Estimates for ideal, clean interfaces

a film of SrNbO3(010) [Pnma] on ZrPtGe(100) [Pnma] was studied in ML-predicted r2SCAN+rVV10, where its work of separation equals 3.11 J/m². a film of TiC(100) [Fm-3m] on TaMoN(001) [P4/nmm] was studied in ML-predicted r2SCAN+rVV10, where its work of separation equals 4.38 J/m². a film of V2B3(111) [Cmcm] on Sn(110) [I41/amd] was studied in ML-predicted r2SCAN+rVV10, where its work of separation equals 2.18 J/m². a film of Nd2S3(101) [Pnma] on PrBr3(10-10) [P63/m] was studied in ML-predicted r2SCAN+rVV10, where its work of separation equals 0.31 J/m². Within ML-predicted r2SCAN+rVV10, a film of TiC(100) [Fm-3m] on MoB2(10-14) [R-3m] is found to have a work of separation of 2.98 J/m². Within ML-predicted r2SCAN+rVV10, a film of InF3(10-14) [R-3c] on YCrO3(100) [Pnma] is found to have a work of separation of 2.53 J/m². a film of BeO2H2(011) [P212121] on GeO2(100) [P42/mnm] was studied in ML-predicted r2SCAN+rVV10, where its work of separation equals 1.11 J/m². Within ML-predicted r2SCAN+rVV10, a film of Cs(110) [Im-3m] on Zr(0001) [P63/mmc] is found to have a work of separation of 0.8 J/m². a film of BaNb4O6(001) [P4/mmm] on CdSe(100) [F-43m] was studied in ML-predicted r2SCAN+rVV10 (remark: this method failed a lab check: work of separation), where its work of separation equals 1.15 J/m². Within ML-predicted r2SCAN+rVV10, a film of TaP(101) [I41md] on Au(110) [Fm-3m] is found to have a work of separation of 2.68 J/m². a film of Ta2AlC(0001) [P63/mmc] on TaNi2(112) [I4/mmm] was studied in ML-predicted r2SCAN+rVV10, where its work of separation equals 5.26 J/m². a film of TaRu(110) [P4/mmm] on CoSi2(111) [Fm-3m] was studied in ML-predicted r2SCAN+rVV10, where its work of separation equals 4.37 J/m².